At the ML-r2SCAN+rVV10 level, a neutral missing selenium atom in hexagonal Zr5Sn3Se in #193 (Se-rich chemical potentials) shows an energy of formation of 3.59 eV. At the ML-r²SCAN level, a neutral missing hafnium atom in cubic HfN in #225 (Hf-rich chemical potentials) shows an energy of formation of 1.60 eV. According to ML-r2SCAN+rVV10, a neutral S vacancy in TaRhS4 in Pmn21 (S-rich) has an energy of formation of 1.92 eV. At the ML-r²SCAN level, a neutral missing oxygen atom in rhombohedral Ba2SrWO6 in #148 (O-rich chemical potentials) shows an energy of formation of 6.00 eV.